Neural-network predictions for possibly hypothetical materials:

[ML-DFT-r2SCAN] Os3Mg deposited on a-HfO2 (remark: a learned potential made the glass): rigid work of separation = 2.73 J/m^2
[ML-DFT-r2SCAN] Na3PtRh3O8 [P-1, #2]: static dielectric constant = 9.8
[ML-r2SCAN+rVV10] K5Al3Zn2Se15 [P1, #1]: hole mass = 3.4 m_0
[ML-DFT-r2SCAN] C13H11Br2NO [P-1, #2]: formation energy per atom = -0.07 eV atom⁻¹